# Predictions of a model fitted to DFT for known or invented materials (not simulated directly)

| formula | symmetry | theory | T_D [K] |
|---|---|---|---|
| Sr18Ca6SbAs3P12 | R-3 | ML-r2SCAN+rVV10 | 281 |
| N4SnWZn2 | P4/mmm | ML-r2SCAN meta-GGA | 378 |
| Cu7O24P6Ra2 | P-1 | ML-r2SCAN meta-GGA | 406 |
| BaH2In2 | P-3m1 | ML-r2SCAN meta-GGA | 271 |
| Au3In4Y3 | I-43d | ML-r2SCAN+rVV10 | 221 |
| La4Pd | I4/m | ML-r2SCAN meta-GGA | 154 |
| In6La5Sr | P2/m | ML-r2SCAN meta-GGA | 187 |
| BaSrAlSn | Amm2 | ML-r2SCAN meta-GGA | 216 |
| Ge2PtWZn2 | P42/mmc | ML-r2SCAN meta-GGA | 314 |
| MgTe6Zr | P63/mmc | ML-r2SCAN meta-GGA | 164 |
| Be2H2Sr | P-3m1 | ML-r2SCAN meta-GGA | 567 |
| Nb5W | P63/mmc | ML-r2SCAN meta-GGA | 269 |
| Ca16Ta3VZn20 | P3m1 | ML-r2SCAN meta-GGA | 284 |
| Al4FeIr4Nb3Pt4 | R-3m | ML-r2SCAN meta-GGA | 335 |
| Al2Cu3Zr2 | Cmmm | ML-r2SCAN meta-GGA | 404 |
| GaLi2Te3 | Cc | ML-r2SCAN+rVV10 | 148 |
| C10H18CaS5 | P-1 | ML-r2SCAN+rVV10 | 310 |
| Ir6Mn13Zr4 | R3m | ML-r2SCAN meta-GGA | 367 |
| SrY2HfAs2P2 | Pm | ML-r2SCAN meta-GGA | 345 |
| CuFe2Mn3Pt4 | Cmcm | ML-r2SCAN meta-GGA | 328 |
| Ga2Pd3Si4Y6 | R-3m | ML-r2SCAN meta-GGA | 359 |
| MgRhScZn | P4/mmm | ML-r2SCAN meta-GGA | 357 |
| Pd5Se8 | P31m | ML-r2SCAN meta-GGA | 194 |
| Ag5InSb | P4/mmm | ML-r2SCAN meta-GGA | 183 |